Formula, Functional, Remark, Formation energy per atom [eV/atom]
a-Y21.9Sc14.6Ba3.4Hf3O42.8N14.3, ML-r2SCAN+rVV10, a learned potential made the glass, -3.19
amorphous Ta40S41Te19, ML-r2SCAN+rVV10, a learned potential made the glass, -0.70
"nickel-cobalt-yttrium metallic glass (52 at.% Ni, 31 at.% Co and 17 at.% Y)", ML-r²SCAN, a learned potential made the glass, -0.06
a-(Zr0.94Si0.06)O2, ML-r2SCAN+rVV10, a learned potential made the glass, -3.62
"amorphous indium-germanium-antimony-selenium (18 at.% In, 27 at.% Ge, 15 at.% Sb and 40 at.% Se)", ML-r2SCAN+rVV10, a learned potential made the glass, -0.19
a-Hf29.1Lu5.1O65.8, ML-r2SCAN+rVV10, a learned potential made the glass, -3.74
zirconium-silicon metallic glass (84 at.% Zr and 16 at.% Si), ML-r²SCAN, a learned potential made the glass, -0.22
"amorphous tin-tellurium-selenium (41 at.% Sn, 48 at.% Te and 11 at.% Se)", ML-r2SCAN+rVV10, a learned potential made the glass, -0.12
amorphous Sn54Si28W18 oxide, ML-r2SCAN+rVV10, a learned potential made the glass, -2.11
a-Al12.4La10Ba8.8Zr8.8O60, ML-r2SCAN+rVV10, a learned potential made the glass, -3.47
amorphous Ti68Al16Zr12Fe4 oxide, ML-r2SCAN+rVV10, a learned potential made the glass, -3.30
"amorphous antimony-tellurium-selenium (75 at.% Sb, 7 at.% Te and 18 at.% Se)", ML-r2SCAN+rVV10, a learned potential made the glass, 0.04
a-SiC0.818 (2.631 g/cc), ML-r2SCAN+rVV10, a learned potential made the glass, 0.25
"amorphous hafnium-hydrogen (93 at.% Hf and 7 at.% H, 2.230 g/cc)", ML-r2SCAN+rVV10, a learned potential made the glass, 0.16
a-Al22.1La20.4O44.8N12.6, ML-r2SCAN+rVV10, a learned potential made the glass, -3.00
"niobium-nickel-iron metallic glass (64 at.% Nb, 20 at.% Ni and 16 at.% Fe)", ML-r²SCAN, a learned potential made the glass, 0.11
a-In27.3Ga4.8Zn4.4Sn3.6O59.8, ML-r2SCAN+rVV10, a learned potential made the glass, -1.78
"amorphous tin-silicon-selenium (31 at.% Sn, 21 at.% Si and 48 at.% Se)", ML-r2SCAN+rVV10, a learned potential made the glass, -0.23
a-Zr31.1Ti6.8O34.8N27.3, ML-r2SCAN+rVV10, a learned potential made the glass, -2.71
a-Zr20.1La18.9Si3.9O18.9N38.3, ML-r2SCAN+rVV10, a learned potential made the glass, -2.26
amorphous Al46Co27H27 at 2.495 g/cm³, ML-r2SCAN+rVV10, a learned potential made the glass, 0.00
"iron-cobalt-boron-phosphorus metallic glass (54 at.% Fe, 15 at.% Co, 21 at.% B and 10 at.% P)", ML-r²SCAN, a learned potential made the glass, -0.07
"amorphous tungsten-hydrogen (92 at.% W and 8 at.% H, 3.084 g/cc)", ML-r2SCAN+rVV10, a learned potential made the glass, 0.57
"iron-nickel-gallium-boron metallic glass (45 at.% Fe, 23 at.% Ni, 9 at.% Ga and 23 at.% B)", ML-r²SCAN, a learned potential made the glass, -0.05